Note: every value here is a machine-learned estimate of the named method's result; none was calculated or measured. Some random noise has been added.

With the ML-predicted HSE06 functional, the defect-pair binding energy for the 1NN complex of the H_i defect with Mn occupying one Si site in orthorhombic Si2N2O (remark: all defects neutral) works out to 4.54 eV.
Entry for a complex of one vacancy and one In on adjoining lattice sites in Si (Fd-3m) with an extra vanadium atom between lattice sites attached: ML-predicted HSE06 capture energy (drop in energy on adding one neutral interstitial to the neutral cluster) = about 2.1 eV.
The ML-predicted HSE06 pair binding energy for the Na interstitial with Al occupying one Hf site as its nearest neighbour in HfSiO4 (remark: all defects neutral) is about 6.8 eV.
Based on ML-predicted r2SCAN, the segregation energy (negative when the best interface site is more stable than a site inside the semiconductor) for the Pt2Ge/Ge(111) interface with substitutional Se (remark: an idealized interface) is estimated at -2.0 eV.
The ML-predicted HSE06 value of the neutral complex binding energy for a defect pair in monolayer MoTe2 with an added S atom on top of the layer next to Cd substituting for Te is 1.7 eV.
Question: For Ni(111) in contact with HfO2(001) (baddeleyite structure) across an interface containing an amount of B equivalent to 0.53 ML (remark: this method failed a lab check: a work of adhesion's change between two substrates), what is the work of separation in ML-predicted r2SCAN+rVV10? Answer: about 2.22 J/m2.
This section concerns As occupying one Te site paired with substitutional Li on the Zn site at nearest-neighbour distance in zinc-blende ZnTe, whose binding energy (neutral pair relative to its separate neutral parts, positive if bound) in ML-predicted HSE06 is about -0.1 eV.
Going by ML-predicted r2SCAN, the interface segregation energy (lowest-energy interface site minus semiconductor bulk site) for P substituting for Si at the interface between NbPt2 and SiGe(110) (remark: an idealized interface) should be -1.4 eV.
